Estimates, from a fitted model

Columns: ML-estimated formation enthalpy [eV/atom]; ML-estimated average atomic volume [Å³]
Te3S4, -0.01 27.4
thulium bromide, -2.2 33.7
Cu2Cr, 0.09 12.49
Ca3GeTe, -1.1 30.1
Ca2SmPV2O11, -3.1 13.08
Cr4Si5O14, -2.7 11.07
gold(I) fluoride, -0.55 17.42
FeClN, -0.43 16.43